| formula | space group | theory | cell volume per atom [Å^3/atom] |
|---|---|---|---|
| Ti5Cu3Bi2Ru7 | P3m1 | ML-r²SCAN | 15.4 |